Calculated results with some random noise added

Task: estimate the approximate HSE06 result for interstitial Co diffusion in zinc blende BAs (q=+1, unpaired electrons: 2).
Answer: three-dimensional migration energy 1.8 eV

Task: estimate the approximate r2SCAN result for Zn migration by the interstitial mechanism in AlN (P63mc) (wurtzite, charge +2).
Answer: Em in the (0 0 1) plane 1.22 eV

Q: What does approximate HSE06 give for interstitial H diffusion in bulk 2H-WS₂ (q=+1)?
A: The Em in the (0 0 1) plane is 0.39 eV.

Q: What does approximate r2SCAN give for interstitial Ni diffusion in cuprite Cu₂O (q=+1, unpaired electrons: 1)?
A: The three-dimensional migration energy is 0.66 eV.

Task: estimate the approximate HSE06 result for Ta migration by the interstitial mechanism in BN (P63/mmc) (hexagonal, charge +2, unpaired electrons: 3).
Answer: Em in the (0 0 1) plane 1.93 eV

Task: estimate the approximate r2SCAN result for interstitial Ag diffusion in orthorhombic YF₃ (q=0, unpaired electrons: 1).
Answer: migration energy (Em) parallel to [0 1 0] 0.36 eV

Q: What does approximate r2SCAN give for P migration by the interstitial mechanism in Si2N2O (Cmc21) (orthorhombic, charge +1)?
A: The migration energy (Em) parallel to [0 0 1] is 1.3 eV.

Q: What does approximate r2SCAN give for diffusion of the Au_Ti-V_Ti complex in N1 Ti1?
A: The three-dimensional migration energy is 4.2 eV.